Surrogate-model predictions for possibly hypothetical materials (not first-principles results).

When the (110) surface of BeZn2Te3 (Cmc21) is calculated with ML-r2SCAN meta-GGA, the ionization potential is 5.52 eV.

We ran ML-r2SCAN meta-GGA on the (01-12) face of trigonal InO4P (P3121, trigonal) and found that its ionization potential is 7.88 eV.

We ran ML-r2SCAN meta-GGA on the (110) face of orthorhombic Ca2CuGaO4 (Pmn21, orthorhombic) and found that its ionization potential is 3.28 eV.

We ran ML-r²SCAN+rVV10 on the (001) face of orthorhombic O3SZn (Pnma, orthorhombic) and found that its ionization potential is 6.93 eV.

We ran ML-r2SCAN meta-GGA on the (110) face of tetragonal ordered In0.4375Ga0.0625Al0.5As (P-4, tetragonal) and found that its ionization potential is 5.36 eV.

When the (210) surface of Cs2NdCl5 (Pnma) is calculated with ML-r²SCAN+rVV10 (remark: 4f levels left out), the ionization potential is 6.90 eV.

We ran ML-DFT (PBEsol) on the (11-1) face of monoclinic Hf2N2O (C2/c, monoclinic) and found that its ionization potential is 5.19 eV.

We ran ML-r2SCAN meta-GGA on the (201) face of monoclinic MoNb12O33 (C2, monoclinic) and found that its ionization potential is 6.90 eV.

When the (100) surface of Y2Zr2O7 (Fd-3m) is calculated with ML-r2SCAN meta-GGA, the ionization potential is 5.25 eV.

When the (01-12) face of rhombohedral Ca3MgNi2O6 (R-3c, rhombohedral) is calculated with ML-r2SCAN meta-GGA, the ionization potential is 3.85 eV.

We ran ML-r2SCAN meta-GGA on the (100) surface of Na6Ca3U2O12 (C2) and found that its ionization potential is 4.20 eV.

When the (10-1) surface of GaAl2N3 (Cm) is calculated with ML-r2SCAN meta-GGA, the ionization potential is 5.88 eV.

We ran ML-r2SCAN meta-GGA on the (10-10) face of langasite-type Al3Ca3O14Si2Ta and found that its ionization potential is 6.77 eV.

When the (0001) surface of Li2CeAs2 (P-3m1) is calculated with ML-r2SCAN meta-GGA, the ionization potential is 3.72 eV.

When the (01-15) face of rhombohedral CaO6Ta2 (R32, rhombohedral) is calculated with ML-r2SCAN meta-GGA, the ionization potential is 7.07 eV.

When the (01-12) face of rhombohedral CuO2Sc (R-3m, rhombohedral) is calculated with ML-r²SCAN+rVV10, the ionization potential is 4.85 eV.